1. TaTi3C4 (Pm-3m): ML-r²SCAN N(EF) 0.208 per eV per atom
2. IrYSi (Pnma): ML-r²SCAN N(EF) 0.339 per eV per atom
3. Co5GaHf2Sr (P-6m2): ML-r²SCAN N(EF) 0.577 per eV per atom
4. PdAgSe3 (C2/m): ML-r²SCAN N(EF) 0.321 per eV per atom
5. Cs2Zr6TeO3 (P3m1): ML-r²SCAN N(EF) 0.386 per eV per atom
6. AuTaYLa (P4mm): ML-r²SCAN N(EF) 0.90 per eV per atom
7. Cr6Cu5Zr3 (Pmmn): ML-r²SCAN N(EF) 0.556 per eV per atom
8. Au3SrBa (Cmcm): ML-r²SCAN N(EF) 0.413 per eV per atom
9. Ca2PtSi2 (C2/m): ML-r²SCAN N(EF) 0.362 per eV per atom
10. Sn2PtY3 (Pnma): ML-r²SCAN N(EF) 0.458 per eV per atom
11. Rh3Ir4ScU2 (P-4m2): ML-r²SCAN N(EF) 0.78 per eV per atom
12. LaMg2Sn2 (I4/mmm): ML-r²SCAN N(EF) 0.488 per eV per atom